Estimated by a model fitted to DFT

According to ML-r2SCAN+rVV10, M'-GdTaO₄(001) deposited on rock-salt CdO(100) has an interfacial work of separation of 1 J/m².
At the ML-r2SCAN+rVV10 level, P-4m2 AlInP2(112) [zincblende (110)] on P41212 MgAs4(101) shows an interfacial work of separation of 1 J/m².